This document contains no calculations or measurements, only machine-learned estimates of what each named method would give. Some random noise has been added.

The ML-predicted HSE06 result for the binding energy (positive if they attract) (between neutral defects) of the B_i–Sr_Al pair in θ-Al2O3 (C2/m, #12) is 6.51 eV.
Evaluating the binding energy (positive if they attract) (between neutral defects) for Be on Ge's site next to Sb on Si's site in zinc-blende SiGe (F-43m, an ordered alloy) with ML-predicted HSE06 gives 1.8 eV.
Property: complex binding energy (energy cost of separating the pair) for neutral pair from neutral constituents; system: the Be–Cr complex (Be_Si–Cr_i) in 3C-carborundum (F-43m); ML-predicted HSE06 value: 5.0 eV.
Based on ML-predicted HSE06, the complex binding energy for neutral defects (energy released on pairing) for a scandium atom occupying a magnesium lattice site complexed with a lanthanum atom occupying a magnesium lattice site in magnesium oxide is estimated at about 0.4 eV.
ML-predicted r2SCAN | the Au(001)/SnO2(100) interface with sulfur at an areal density of 9.9 nm^-2 (remark: not checked against measurements) | relaxed work of adhesion | 0.0 J m-2
Density functional theory with ML-predicted r2SCAN+rVV10 puts the relaxed separation energy per unit area for an overlayer of Al3Sc(111) on C49-structured TiSi2(111) with oxygen at 0.62 monolayer coverage at the buried interface (remark: this method has passed no lab check, and failed one on pairs that react) at 0.90 J m-2.
Based on ML-predicted r2SCAN, the work of separation for Ca(001) on β-gallia-structured Ga2O3(100) with hydrogen at a dose of 1.4e15 cm^-2 where the two meet (remark: not checked against measurements) is estimated at about 1.3 J m-2.
